Estimates for ideal, clean interfaces

R-3m Sb(0001) deposited on Fd-3m LaPt$_{2}$(110); ML-estimated r2SCAN+rVV10; ideal work of separation: 1.59 J/m2
Im-3m Mo(110) deposited on P6$_{3}$/mmc MoS$_{2}$(0001); ML-estimated r2SCAN+rVV10 (remark: this method failed a lab check: work of separation); ideal work of separation: 1.66 J/m2
Pm-3n Nb$_{3}$Ge(100) deposited on R-3m Sb$_{2}$Te$_{3}$(0001); ML-estimated r2SCAN+rVV10 (remark: this method failed a lab check: work of separation); ideal work of separation: 2.26 J/m2
Fm-3m Au(100) deposited on Pm-3m TiRu(100); ML-estimated r2SCAN+rVV10; ideal work of separation: 4.09 J/m2
F-43m CuCl(100) deposited on F-43m BN(100); ML-estimated r2SCAN+rVV10; ideal work of separation: 1.22 J/m2
Pm-3m SrMg(110) deposited on P6$_{3}$/mmc CrSb(0001); ML-estimated r2SCAN+rVV10; ideal work of separation: 1.57 J/m2
P6222 TaGe2(0001) on Fm-3m ZrN(100); ML-estimated r2SCAN+rVV10; ideal work of separation: 2.22 J/m2
P6$_{3}$/mmc C(0001) deposited on Fm-3m HfO$_{2}$(111); ML-estimated r2SCAN+rVV10 (remark: this method failed a lab check: work of separation); ideal work of separation: 0.37 J/m2
Ni(001) in contact with HfSiO$_{4}$(101) (zircon type); ML-estimated r2SCAN+rVV10 (remark: this method failed a lab check: a work of adhesion's change between two substrates); ideal work of separation: 1.52 J/m2
Immm V$_{3}$B$_{4}$(112) deposited on I4$_{1}$/a BaWO$_{4}$(101); ML-estimated r2SCAN+rVV10 (remark: this method failed a lab check: work of separation); ideal work of separation: 0.7 J/m2
Na(110) on SnO2(110) (rutile structure); ML-estimated r2SCAN+rVV10 (remark: this method failed a lab check: a work of adhesion's change between two substrates); ideal work of separation: 1.85 J/m2
Fd-3m YNi$_{2}$(111) deposited on Cmcm Hf$_{3}$AlN(010); ML-estimated r2SCAN+rVV10; ideal work of separation: 3.71 J/m2
Pm-3n Nb$_{3}$Sn(100) deposited on P6$_{3}$/mmc Ta$_{2}$AlC(0001); ML-estimated r2SCAN+rVV10; ideal work of separation: 4.47 J/m2
Fm-3m Ir(111) deposited on R-3m Ba$_{3}$As$_{2}$O$_{8}$(0001); ML-estimated r2SCAN+rVV10 (remark: this method failed a lab check: work of separation); ideal work of separation: 0.58 J/m2
R-3m PtCoO$_{2}$(0001) deposited on I-42d CuBS$_{2}$(110); ML-estimated r2SCAN+rVV10 (remark: this method failed a lab check: work of separation); ideal work of separation: 3.04 J/m2
C2/m Pt$_{3}$Si(11-1) deposited on P6$_{3}$/mmc Hf(0001); ML-estimated r2SCAN+rVV10; ideal work of separation: 5.39 J/m2